Compound & Symmetry & System & Method & Remark & Result \\
\hline
1L-WSSe (S side down) supported on thallium (0001) & - & - & ML-r2SCAN+rVV10 & - & unrelaxed work of separation 0.5 J/m² \\
Mn$_4$Sr$_4$Te$_3$SO$_2$F$_4$ & No. 8 & - & ML-r2SCAN and HSE06 & - & static permittivity 14 \\
Ba7MgZn2P14Rh35 & R-3m & (01-15) surface & an ML model of the study of adsorption in HSE06+D4 (starting from r2SCAN's structures) & - & adsorption energy of H by HSE06+D4 -1.0 eV \\
Sr$_2$SeO & No. 194 & interstitial Sr diffusion, ion charge: 2, path: the easiest & ML-r2SCAN on a learned potential's paths & - & migration barrier 0.6 eV \\
ordered Cd$_{0.2}$Mg$_{0.8}$O & No. 119 & (100) surface, from the bulk band edges & ML-DFT-HSE06 & - & ionization energy 5.9 eV \\
Fe$_{13}$La$_9$Si$_{14}$ & No. 88 & - & ML-DFT-HSE06 & - & predicted band gap 0.0 eV \\
praseodymium hexaboride (111)/silicon diselenide (010) interface & - & - & ML-r2SCAN+rVV10 with HSE06 band edges & this method failed a lab check; 4f levels left out & electron barrier 0.3 eV \\
film of sodium chloride (100) on dicobalt silicide (100) & - & - & ML-r2SCAN+rVV10 & this method failed a lab check & work of separation 0.9 J/m² \\
MgZnO2 & P-4m2 & at 300 K & ML-DFT-r2SCAN & - & isotopically pure lattice thermal conductivity 43 W/(m K) \\
ruthenium aluminide (110) on rock salt-structured tantalum nitride (110) & - & - & ML-r2SCAN+rVV10 & this method failed a lab check & work of separation 4.1 J/m² \\
Ta$_2$KTe$_4$ & No. 12 & - & ML-DFT-HSE06 & - & predicted band gap 0.0 eV \\
Zn$_4$ZrCa$_3$ & No. 123 & - & ML-DFT-r2SCAN & - & predicted band gap 0.0 eV \\